Machine-learning estimates, not calculations

{"formula": "wurtzite GaN", "case": "Ag substituting for Ga with Hf on the Ga sublattice as its nearest neighbour", "xc": "surrogate HSE06", "defect-pair binding energy for Ag_Ga(-1) + Hf_Ga(+1) → Ag_Ga–Hf_Ga(0) [eV]": 0.66}
{"formula": "m-HfO2", "case": "Co atom at an interstitial site beside P on the O site", "xc": "surrogate HSE06", "energy lowering upon pairing, P_O(-1) + Co_i(+1) → P_O–Co_i(0) [eV]": 0.85}
{"formula": "wurtzite ZnO", "case": "Co on interstitial sites, q = 0", "xc": "estimated r2SCAN", "hopping barrier for long-range diffusion [eV]": 0.43}
{"formula": "fluorite CaF2", "case": "substitutional K on the Ca site next to the F interstitial", "xc": "ML-estimated HSE06", "remark": "shallow levels aren't counted", "depth of the -1/-2 level below the CBM [eV]": 6.86}
{"formula": "low quartz (SiO2)", "case": "first-neighbour pair formed by the Li_Si substitutional defect and one Ga atom in place of a host O atom", "xc": "ML-HSE06", "remark": "shallow levels aren't counted", "distance of the -3/-4 level below the conduction band [eV]": 0.58}
{"formula": "ZnTe", "case": "interstitial La atoms in charge state +3, zinc-blende", "xc": "ML-estimated HSE06", "energy barrier for diffusion (excluding formation) [eV]": 1.31}
{"formula": "alpha-SnO", "sg": "P4/nmm", "case": "Si on Sn's site next to interstitial H", "xc": "ML-HSE06", "binding energy (positive if they attract) (Fermi level at the valence band's top) [eV]": 0.44}
{"formula": "β-Ga2O3", "case": "first-neighbour pair formed by C substituting for Ga and the C interstitial", "xc": "ML-predicted HSE06", "binding energy (attraction positive) for C_Ga(+1) + C_i(0) → C_Ga–C_i(+1) [eV]": 2.57}